Machine-learning estimates for known or invented materials:

When RuSc on amorphous HfO2 is calculated with ML-r²SCAN (remark: a learned potential made the glass), the rigid work of separation is 3.76 J m⁻².